# ML estimates for materials that may not exist

- β-Ga$_{1.5}$Al$_{0.5}$O$_{3}$/β-In$_{0.5}$Al$_{1.5}$O$_{3}$ heterojunction, ($\bar{2}$01) orientation, at the in-plane lattice constant of β-Al$_{0.75}$In$_{0.5}$Ga$_{0.75}$O$_{3}$: an ML model of a dielectric-dependent hybrid + spin-orbit coupling (remark: this method failed a lab check) conduction band offset of the second layer with respect to the first layer 0.74 eV
- IrO$_{2}$(110)/monolayer SnS$_{2}$ junction: ML-r2SCAN+rVV10 work per unit area to rigidly separate the interface 0.40 J/m²